These calculated values have been blurred a little, so none is exact

{"formula": "monoclinic HfO2", "sg": "P21/c", "case": "Mg on Hf's site next to Sc on Hf's site", "xc": "approximate HSE06 hybrid DFT", "remark": "the host may rearrange around Mg_Hf–Sc_Hf(+1)", "(+/0) donor level above the valence band [eV]": 0.68}